Estimates, from a fitted model

# ML-estimated electronic dielectric constant; ML-estimated characteristic Debye temperature [K]; ML-estimated formation enthalpy [eV/atom]; ML-estimated highest phonon frequency [cm⁻¹]
CaHClO4 2.50, 351, -1.3, 2000
Y2ZnO4 3.61, 463, -3.3, 650
cerium gallate 4.34, 484, -3.1, 650
AlBr0.45F2.55 2.12, 476, -3.6, 680
osmium tetrabromide 6.2, 121, -0.31, 290
La2MnCoS6 9.2, 288, -1.6, 370
Ag2Fe14Sc2Se25 12.9, 247, -0.53, 300
ZrI4 5.1, 113, -1.0, 230